Read every value below as a machine-learned estimate of what the stated method would give, not as a calculation or measurement. Some random noise has been added.

The short answer is that the ML-estimated r2SCAN bulk-to-interface segregation energy for an interstitial H atom placed at the CoSi2-on-Ge(111) interface (remark: an idealized interface) is -1.34 eV.
With ML-estimated r2SCAN, the relaxed work of adhesion for Pb(001)/RuSi(110) (caesium chloride structure) with 2.8 atoms of H per square nanometre between film and substrate (remark: not checked against measurements) is 0.8 J/m².
The short answer is that the ML-estimated HSE06 binding energy (separated minus paired, all defects neutral) for Bi on the Zn sublattice paired with a single Co atom replacing Zn at nearest-neighbour distance in ZnS (F-43m) is 1.6 eV.
Result for the Ni(001)/TiO2-ended cubic perovskite-type BaTiO3(001) interface after the addition of C at 7.6 atoms per nm² (remark: this method failed a lab check: a work of adhesion's change between two substrates), ML-estimated r2SCAN+rVV10 level, relaxed separation energy per unit area: 1.3 J/m².
The ML-estimated HSE06 result for the association energy (energy released on pairing, with all species neutral) of Bi on the Ge sublattice with one Li atom in an interstitial position as its nearest neighbour in quartz-type GeO2 is 1.58 eV.
The ML-estimated r2SCAN data give the relaxed film-substrate work of separation for Pt(001) bonded to rutile-type RuO2(101) with B at 3.4 atoms per nm² in between (remark: not checked against measurements) as 1.4 J/m².
For the trap binding energy (last interstitial only, all species neutral, positive if trapped) for the complex formed when one Co atom in an interstitial position joins a vacant site bordered by four Al in substitutional positions in Si (Fd-3m), the ML-estimated HSE06 value is about 2.0 eV.
Checked the ML-estimated HSE06 binding energy (cost of moving the two defects far apart, all species neutral) for Hf occupying one In site adjacent to interstitial Pt in bixbyite In2O3 and got 0.4 eV.
Turning to Ru at an interstitial site added to a complex of one vacancy and three Be on adjoining lattice sites in Si (Fd-3m), the ML-estimated HSE06 sequential binding energy (energy with which the preformed neutral cluster holds one further neutral interstitial) amounts to 2.6 eV.
Using ML-estimated HSE06, we find that the binding energy for Te occupying one C site and the Cr_Si substitutional defect on neighbouring sites in 3C-SiC (remark: all defects neutral) is 2.3 eV.
System: Cu(001) on TaSi2(0001) (C40 structure) with Al at 5.1 atoms per nm² trapped beneath the film (remark: not checked against measurements); functional: ML-estimated r2SCAN; work of separation (relaxed, with the impurity staying on whichever surface gives the lower energy): 3.1 J/m2.
For the binding energy for a defect pair in α-Al2O3 with an interstitial Ni atom next to the C_O substitutional defect (remark: all defects neutral), the ML-estimated HSE06 value is 5.9 eV.
What does ML-estimated HSE06 give for the defect binding energy (pair and separate parts all uncharged, positive means bound) of InGaAs2 (P-4m2) with the Li_In substitutional defect sitting right next to the As vacancy? 1.14 eV.
Entry for interstitial O next to the La-on-Si substitution in SiGe (F-43m): ML-estimated HSE06 neutral-pair binding energy (positive when the pair is more stable than its separate neutral parts) = 1.5 eV.
Evaluating the trapping energy (energy released when the neutral cluster binds one more neutral interstitial) for interstitial Cu bound to the vacancy-dopant cluster Al3V in germanium with ML-estimated HSE06 gives 2.4 eV.
